Estimated by a model fitted to DFT

hexagonal silicon carbide (#186), diffusion of Si-site O via Si vacancies, 4H, -2 charge state / surrogate DFT (r2SCAN) / migration barrier 6.33 eV
rhombohedral lithium tantalate (#161), diffusion of interstitial Se, rhombohedral, +4 charge state / estimated DFT (r2SCAN) / migration barrier 2.8 eV
monoclinic aluminum oxide (#12), diffusion of Al-site Na via Al vacancies, θ-phase, -5 charge state / estimated hybrid DFT (HSE06) / migration barrier 2.7 eV
monoclinic hafnia (#14), diffusion of interstitial Si, monoclinic, neutral / surrogate DFT (r2SCAN) / migration barrier 2.32 eV
cubic yttrium aluminum garnet (#230), diffusion of interstitial In, garnet, +3 charge state / ML-hybrid DFT (HSE06) / migration barrier 1.09 eV
cubic carbon (#227), diffusion of interstitial As, diamond-cubic, -1 charge state / surrogate DFT (r2SCAN) / migration barrier 5 eV
ZrO2 (P21/c), Mn migration by the interstitial mechanism, monoclinic, charge 0 / surrogate DFT (r2SCAN) / migration barrier 2.35 eV
tetragonal germania (#136), diffusion of interstitial C, rutile, +4 charge state / ML-predicted DFT (r2SCAN) / migration barrier 1.32 eV
cubic calcium fluoride (#225), diffusion of interstitial As, fluorite-type, +1 charge state / estimated DFT (r2SCAN) / migration barrier 1.24 eV
tetragonal titania (#136), diffusion of interstitial Mn, rutile, +3 charge state / ML-estimated DFT (r2SCAN) / migration barrier 1.23 eV
hexagonal cobalt (#194), diffusion of Co-site C via Co vacancies, hcp / surrogate DFT (r2SCAN) / migration barrier 0.81 eV